README: all listed values are machine-learned estimates of what the stated method would give and should not be cited as calculations or measurements. Some random noise has been added.

The entry for an interface holding silicon at a coverage of 1.43 ML between Bi(0001) and NiSi(111) (remark: not checked against measurements) records the surrogate DFT-r2SCAN relaxed separation work as 0.6 J/m².
[surrogate DFT-r2SCAN] The dopant segregation energy for a substitutional indium atom at the plane of contact between Lu and Si(001) (remark: an idealized interface) is -1.31 eV.
The surrogate DFT-r2SCAN functional places the interfacial segregation energy for the H_i defect at the Zr$_{5}$Si$_{3}$/Ge(110) interface (remark: an idealized interface) at about -1.7 eV.
Surrogate DFT-HSE06 | the Zn(i)–Vac(Zn) pair in cubic ZnS | complex binding energy for neutral pair from neutral constituents (positive = bound) | 6.25 eV
The value we adopt for the surrogate DFT-r2SCAN interfacial segregation energy of an interstitial boron atom where amorphous Sc$_{0.9}$Hf$_{0.1}$O$_{1.55}$ meets Si(001) (remark: an idealized interface; a learned potential made the glass) is about -3.0 eV.
